Machine-learning estimates, not calculations

ML-estimated r2SCAN+rVV10 predicts that the hexagonal Cr2AlC(0001)/α-GaF3(0001) interface (remark: this method failed a lab check: work of separation) has a work per unit area to separate the interface into two free surfaces of 2.11 J/m^2.
ML-estimated r2SCAN+rVV10 predicts that Pd(001) on a baddeleyite-type HfO2(001) substrate (remark: this method failed a lab check: a work of adhesion's change between two substrates) has a reversible work per unit area to separate the interface into two free surfaces of 1.45 J/m^2.